Estimates, from a fitted model

Columns: ML-estimated elastic constant C11 [GPa]; ML-estimated formation energy [eV/atom]
Hg0.2Be0.8Te | 88 -0.37
Ni0.9P0.1 | 306 -0.18
ZnSb2Se4 (No. 82) | 46.8 -0.41
InTe3 | 40.0 -0.24
Im-3 LaSb12Rh4 | 174 -0.47
Ca2Ge6I | 88 -0.49
Fe0.22Ni0.78 | 245 -0.09
SrBrCl (No. 129) | 62 -2.71